Formula  Symmetry  Functional  Remark  Result
Ga₃Fe₁₀Ge₂B₆(1 0 0) surface  Cmmm, orthorhombic  an ML model of the study of adsorption in HSE06+D4 (starting from r²SCAN's structures)  -  E_ads(H) from HSE06+D4 -0.62 eV
CaZr₂O₆  P3̄1m, trigonal  ML-DFT (r2SCAN)  without LO-TO splitting  highest phonon wavenumber at q = 0 (without LO–TO splitting) 709 cm-1
melt-quenched amorphous Si₁₇.₁W₉.₃B₄.₇O₆₉  -  ML-r²SCAN+rVV10  a learned potential made the glass  Young's modulus of elasticity 43.4 GPa
melt-quenched amorphous indium-tellurium-sulfur (9 at.% In, 52 at.% Te and 39 at.% S)  -  ML-r²SCAN with HSE06's shift  a learned potential made the glass; this method failed a lab check  estimated optical band gap E_g from the Tauc plot 0.65 eV
melt-quenched amorphous germanium-antimony-selenium (6 at.% Ge, 37 at.% Sb and 57 at.% Se)  -  ML-r²SCAN+rVV10  a learned potential made the glass  ΔE_f -0.17 eV per atom
AlSiS3  C2/m  ML-hybrid DFT (HSE06)  -  estimated electronic band gap 2.96 eV
Fm-3m TiN(100) on C2/c MgGeO3(110)  -  ML-r²SCAN+rVV10 with HSE06 band edges  this method failed a lab check  Schottky barrier height for electrons 0.12 eV
Ca₂Zn₂Cr₄Ni₁₅Sb₈  P1, triclinic  ML-DFT (r2SCAN)  -  E_form -0.24 eV per atom